# Output of a DFT surrogate for possibly hypothetical materials (not calculations)

compound	symmetry	theory	B0 [GPa]
Re₃Ge	P4/nmm, tetragonal	ML-DFT-r2SCAN	276